Output of a DFT surrogate

| formula | symmetry | system | functional | ionization energy [eV] |
|---|---|---|---|---|
| InNaP2O7 (21-3) surface | P21/c | from the bulk band edges | ML-r2SCAN | 8.0 |